Pu₂AuGa₂ [P4/mbm] | ML-r²SCAN | size of the spin polarisation at Fermi level: 1.0 %